Sc6Ti5Cu2Pb2O24 (I-4, No. 82) by ML-r2SCAN -> formation energy -2.97 eV per atom